Crystal  Space group  Functional  Lattice vibrational free energy at 100 K [meV atom⁻¹]
TmMoO4Cl  P-1  ML-r2SCAN  59.7
monoclinic CsVCrCoF10  P21  ML-r²SCAN+U  49.9